Machine-learning estimates, not calculations

orthorhombic IrGe(001) on top of monoclinic SrAl4O7(100) was studied in ML-estimated r2SCAN+rVV10 (remark: this method failed a lab check: work of separation), where its work of separation equals 0.85 J/m².
orthorhombic InI(010) on top of tetragonal RbAlF4(100) was studied in ML-estimated r2SCAN+rVV10, where its work of separation equals 0.24 J/m².